cubic Hf3InP (Pm-3m, No. 221), neutral missing P atom (v_P), P-rich | ML-r2SCAN meta-GGA | E_form: 3.06 eV
orthorhombic Li3AlN2 (Ibam, No. 72), neutral missing N atom (v_N), N-rich | ML-r2SCAN meta-GGA | E_form: 5.11 eV
monoclinic MgBe4TeSe4 (P21, No. 4), neutral missing Mg atom (v_Mg), Mg-rich | ML-r2SCAN meta-GGA | E_form: 4.51 eV
Pt25Pd27Sn26 (R3), neutral Sn vacancy, Sn-rich | ML-r2SCAN meta-GGA | E_form: 2.07 eV
orthorhombic BaLaAlO4 (P212121, No. 19), neutral missing Ba atom (v_Ba), Ba-rich | ML-r2SCAN+U | E_form: 9.34 eV
orthorhombic Ac2ZrS5 (Pnma, No. 62), neutral missing S atom (v_S), S-rich | ML-r2SCAN meta-GGA | E_form: 3.69 eV
A-site-ordered perovskite CaCu3Ti4O12, neutral missing O atom (v_O), O-rich | ML-GGA-PBEsol | E_form: 3.38 eV
rhombohedral Ba2Ir12Al5 (R-3m, No. 166), neutral missing Ir atom (v_Ir), Ir-rich | ML-r2SCAN meta-GGA | E_form: 0.85 eV
rhombohedral KSr7La3Te3 (R3, No. 146), neutral missing Te atom (v_Te), Te-rich | ML-r2SCAN+rVV10 | E_form: 4.45 eV
tetragonal Zr5Se4 (I4/m, No. 87), neutral missing Se atom (v_Se), Se-rich | ML-r2SCAN meta-GGA | E_form: 4.16 eV
tetragonal AgGa3Sb2Te2 (P-4m2, No. 115), neutral missing Ag atom (v_Ag), Ag-rich | ML-r2SCAN+rVV10 | E_form: 0.10 eV
monoclinic CaGeO3 (C2/c, No. 15), neutral missing O atom (v_O), O-rich | ML-r2SCAN meta-GGA | E_form: 3.28 eV